Learned estimates of DFT results for possibly hypothetical materials

At the ML-r2SCAN meta-GGA level, a (151)-oriented Ti9O2P8 surface (space group C2/m, monoclinic) shows a work function of 4.23 eV.

According to ML-HSE06 + spin-orbit coupling, the junction between Ga0.875In0.125N and In0.1875Al0.1875Ga0.625N, (10−10) orientation, at the in-plane lattice constant of In0.3125Al0.6875N (remark: this method failed a lab check) has a hole barrier from the first layer into the second of 0.08 eV.